Surrogate-model predictions

Q: What does estimated r²SCAN+rVV10 give for P-6m2 InSe(0001) on P-3m1 La2O3(0001)?
A: The work of separation W_sep is 0.38 J/m^2.

Q: What does estimated r²SCAN+rVV10 give for I-42d AgGaTe2(110) on P4mm BaTiO3(210)?
A: The work of separation W_sep is 0.84 J/m^2.

Task: estimate the estimated r²SCAN+rVV10 result for Fd-3m LiZn(111) on P-3m1 BaMg2P2(0001) (remark: this method failed a lab check: work of separation).
Answer: work of separation W_sep 1.34 J/m^2

Task: estimate the estimated r²SCAN+rVV10 result for Ba2ZnAs2 (010) [Ibam] grown on BaNiF6 (11-20) [R-3m].
Answer: work of separation W_sep 2 J/m^2